These calculated values have been blurred a little, so none is exact.

We report the approximate r²SCAN (VASP, relaxed, spin orbit: False) shift of the electron barrier for Sb for Si in plane 3 (site 1, with 2 Ge and 2 Si as neighbours) at a contact of amorphous Ti0.50(Si,Ge)0.50 on Si0.5Ge0.5, sample 2 as -0.4 eV.
Density functional theory with approximate r²SCAN (Ansatz, unrelaxed) puts the shift of the electron barrier for substitutional Se on Si site 1 (4 Si neighbors) in the film of the amorphous Ti0.50Si0.50/Si contact (sample 18) at -0.71 eV.
The approximate r²SCAN (VASP, unrelaxed, cells: 2) prediction for the shift of the electron barrier of the B-doped a-Ti0.50Si0.50/Si contact (wide-cell sample 1, dopant on Si site 1 in plane 4, with 4 Si neighbors) is 0.34 eV.
Next is Sn-doped a-Ti0.33(Si,Ge)0.67/Si0.5Ge0.5 contact sample 4 (dopant on Si site 2, plane 3, coordination: 1 Ge + 3 Si), where approximate r²SCAN (VASP, relaxed) puts the shift of the electron barrier at about 0.09 eV.
Evaluating the shift of the electron barrier for a-Ti0.50Si0.50/Si (contact sample 17, dopant: Sb_Si, plane 3, site 1, NN: 4 Si) with approximate r²SCAN (VASP, unrelaxed, k points: 4, spin orbit: False) gives -0.54 eV.
The approximate r²SCAN (VASP, relaxed, k points: 4) prediction for the shift of the electron barrier of Si0.5Ge0.5 contacted by an amorphous Ti0.33(Si,Ge)0.67 film incorporating boron on silicon site 7 (adjacent to 4 Ti, 2 Ge and 2 Si, sample 4) is about 0.0 eV.
The short answer is that the approximate HSE06 + SOC shift of the electron barrier for the C-on-Si substitution with 1 Ti and 3 Si neighbours in the film of the a-Ti0.50Si0.50-on-Si contact (site 1, sample 4) is 0.1 eV.
With approximate r²SCAN (VASP, relaxed), the shift of the electron barrier for Se for Si in plane 1 (site 2, with 2 Ti and 2 Si as neighbours) at a contact of amorphous Ti0.50Si0.50 on Si, sample 10 is about -0.1 eV.
The approximate r²SCAN (Ansatz, on VASP's structure) data give the shift of the electron barrier for P-doped a-Ti0.50(Si,Ge)0.50/Si0.5Ge0.5 contact sample 12 (dopant on Si site 2, plane 2, coordination: 2 Ge + 2 Si) as about -0.51 eV.
Next is the S-on-Si substitution with 2 Ti and 3 Si neighbours in the film of the a-Ti0.50Si0.50-on-Si contact (site 3, sample 18), where approximate r²SCAN (VASP, relaxed) puts the shift of the electron barrier at -0.5 eV.
The approximate r²SCAN (VASP, unrelaxed) result for the shift of the electron barrier of P in a void on the film side of the a-Pt0.50Si0.50/Si interface (sample 3, site 3, coordinated by 5 Pt and 3 Si) is about -0.01 eV.
Density functional theory with approximate r²SCAN (VASP, relaxed, spin orbit: False) puts the shift of the electron barrier for a-Ti0.50Si0.50/Si (contact sample 3, dopant: In_Si, plane 3, site 1, NN: 4 Si) at 0.38 eV.
[approximate r²SCAN (VASP, unrelaxed)] The shift of the electron barrier for Ga substituting for Ge in the amorphous layer at the Ti0.50(Si,Ge)0.50/Si0.5Ge0.5 interface (site 6, coordinated by 1 Ti, 4 Ge and 1 Si, sample 11) is 0.04 eV.
In this work, the shift of the electron barrier for P_Ge at the a-Ti0.50(Si,Ge)0.50/Si0.5Ge0.5 contact (plane 4, site 3, 2 Ge + 2 Si neighbours, sample 22) at the approximate HSE06 + SOC level is -0.69 eV.
This section concerns a-Ti0.50Si0.50/Si (contact sample 23, dopant: S_Si, plane 2, site 1, NN: 4 Si), whose shift of the electron barrier in approximate HSE06 + SOC is -0.42 eV.
